LaNaSe₅SnZn₂ (Cm), (010) surface plane / ML-r2SCAN meta-GGA / ionization energy 5.13 eV